Predictions of a model fitted to DFT for real and hypothetical materials:

Ni2CaAs2 (C2/m, No. 12) | ML-r2SCAN | absorption cross section per unit volume of a small sphere in water from 400 to 700 nm: 21.9 μm²/μm³
Sc2Co7Ca3 (R-3m, No. 166) | ML-r2SCAN | absorption cross section per unit volume of a small sphere in water from 400 to 700 nm: 18.1 μm²/μm³
CuNi2Pd3 (P4/mmm, No. 123) | ML-r2SCAN | absorption cross section per unit volume of a small sphere in water from 400 to 700 nm: 17.0 μm²/μm³
MgBa2 (I4/mmm, No. 139) | ML-r²SCAN+rVV10 | absorption cross section per unit volume of a small sphere in water from 400 to 700 nm: 36.4 μm²/μm³
Zn4Pd3Ni (I4/mmm, No. 139) | ML-r2SCAN | absorption cross section per unit volume of a small sphere in water from 400 to 700 nm: 24.2 μm²/μm³
In4HfRhSr2 (Amm2, No. 38) | ML-r2SCAN | absorption cross section per unit volume of a small sphere in water from 400 to 700 nm: 17.3 μm²/μm³
InAuSn (P21/m, No. 11) | ML-r2SCAN | absorption cross section per unit volume of a small sphere in water from 400 to 700 nm: 10.0 μm²/μm³
Pt9Ti2Sc (P4/mmm, No. 123) | ML-r2SCAN | absorption cross section per unit volume of a small sphere in water from 400 to 700 nm: 6.80 μm²/μm³
MgMo2Rh (P4bm, No. 100) | ML-r2SCAN | absorption cross section per unit volume of a small sphere in water from 400 to 700 nm: 9.1 μm²/μm³
Zn2AgCu (R-3m, No. 166) | ML-r2SCAN | absorption cross section per unit volume of a small sphere in water from 400 to 700 nm: 21.5 μm²/μm³
Al3Ru4Zr (Pmmm, No. 47) | ML-r2SCAN | absorption cross section per unit volume of a small sphere in water from 400 to 700 nm: 12.9 μm²/μm³
TiCrAuCo (P63/m) | ML-r2SCAN | absorption cross section per unit volume of a small sphere in water from 400 to 700 nm: 10.1 μm²/μm³